Estimates, from a fitted model

For each compound: ML-estimated formation energy [eV/atom]; ML-estimated Debye temperature [kelvin]; ML-estimated total thermal conductivity [W m⁻¹ K⁻¹]; ML-estimated atomic volume [Å³]; ML-estimated melting point T_m [K]
CsZnCl3: -1.9, 152, 0.61, 30.5, 635
InBiSe2ClI: -0.62, 145, 0.488, 30.1, 822
DyAg3Cl6: -1.4, 141, 0.335, 24.5, 735
Ag5ReO6: -0.73, 205, 1.01, 14.20, 957
beryllium phosphide: -0.49, 751, 19.6, 12.79, 1981
Ho2I3Br3: -1.9, 122, 1.02, 37.9, 1163
CaYO2: -3.3, 538, 36.5, 13.76, 2481
Ba2PH4F13 (P4122, no. 91): -2.9, 254, 1.07, 12.72, 532